Approximate values from a learned model for known or invented materials

Crystal & Theory & Unrelaxed work of separation W_sep [J m⁻²] \\
\hline
antimonene monolayer contacted by Ir (111) & ML-r2SCAN+rVV10 & 1.9 \\
monolayer Bi2Te3 on Pb(111) & ML-r2SCAN+rVV10 & 0.4 \\
PtSe₂ monolayer contacted by V (110) & ML-r2SCAN+rVV10 & 3.6 \\
SnS₂ monolayer contacted by Sn (101) & ML-r2SCAN+rVV10 & 0.5 \\
BiOI monolayer contacted by In (001) & ML-r2SCAN+rVV10 & 0.3 \\
monolayer h-BN on Ti3C2Cl2 & ML-r2SCAN+rVV10 & 0.3 \\
monolayer phosphorene on CoSi2(111) & ML-r2SCAN+rVV10 & 1.3 \\
Sb₂Te₃ monolayer contacted by Ni (100) & ML-r2SCAN+rVV10 & 2.7 \\
h-BN monolayer contacted by TiN (100) & ML-r2SCAN+rVV10 & 0.4 \\
monolayer GaTe on TaN(100) & ML-r2SCAN+rVV10 & 1.3 \\
PtTe₂ monolayer contacted by Au (100) & ML-r2SCAN+rVV10 & 1.1 \\
monolayer PbI2 on Mo(100) & ML-r2SCAN+rVV10 & 2.6 \\
SnO monolayer contacted by As (01-12) & ML-r2SCAN+rVV10 & 0.3 \\
ZrNCl monolayer contacted by Rh (110) & ML-r2SCAN+rVV10 & 0.7 \\
HfSe₂ monolayer contacted by V (110) & ML-r2SCAN+rVV10 & 2.1 \\
monolayer SnSe2 on TiN(100) & ML-r2SCAN+rVV10 & 1.2 \\
BiOI monolayer contacted by TiS₂ & ML-r2SCAN+rVV10 & 0.2 \\
α-In₂Se₃ monolayer (octahedral In down) contacted by NiAl (110) & ML-r2SCAN+rVV10 & 2.3 \\
PtSe₂ monolayer contacted by Sb (0001) & ML-r2SCAN+rVV10 & 0.3 \\
monolayer MoSSe (S side down) on Nb2CS2 & ML-r2SCAN+rVV10 & 0.3 \\
WSSe monolayer (S side down) contacted by Pd (100) & ML-r2SCAN+rVV10 & 1.5 \\
monolayer Sb2Te3 on Ag(110) & ML-r2SCAN+rVV10 & 0.9 \\
PbI₂ monolayer contacted by graphite & ML-r2SCAN+rVV10 & 0.2 \\
SnSe₂ monolayer contacted by TiN (110) & ML-r2SCAN+rVV10 & 3.5 \\